Machine-learning estimates, not calculations

Q: What does estimated HSE06 hybrid DFT give for interstitial Co next to interstitial Na in diamond cubic Si (Fd-3m)?
A: The E$_{bind}$ for neutral pair from neutral constituents (positive means attraction) is 0.23 eV.

Task: estimate the estimated HSE06 hybrid DFT result for the Na$_{\mathrm{Zr}}$-Al$_{\mathrm{Zr}}$ associate in monoclinic zirconium dioxide (P2$_1$/c, monoclinic).
Answer: E$_{bind}$ for Al$_{\mathrm{Zr}}^{-1}$ + Na$_{\mathrm{Zr}}^{+1}$ ⇌ (Al$_{\mathrm{Zr}}$–Na$_{\mathrm{Zr}}$)$^{0}$ (positive means attraction) 1.46 eV

Q: What does estimated HSE06 hybrid DFT give for the Cu$_{\mathrm{i}}$-Ti$_{\mathrm{Hf}}$ associate in monoclinic hafnia?
A: The E$_{bind}$ for neutral pair from neutral constituents (positive means attraction) is 2.06 eV.

Task: estimate the ML-estimated HSE06 hybrid DFT result for the Li$_{\mathrm{i}}$-Be$_{\mathrm{Al}}$ associate in wurtzite aluminum nitride.
Answer: E$_{bind}$ for neutral pair from neutral constituents (positive means attraction) 5.78 eV